crystal, functional, interface energy [J/m²]
WC/O-terminated diamond (001) interface, ML-DFT-r2SCAN, -0.2